At the ML-r2SCAN+rVV10 level, Mn5Si3-type Ti5Si3(10−10) covered by Hf(0001) (remark: this method failed a lab check) shows a contact angle of 27 degrees.
According to ML-r2SCAN with spin–orbit coupling, VPbKO4 [#62] has a conduction spin splitting coefficient α of 0.0000 eV Å.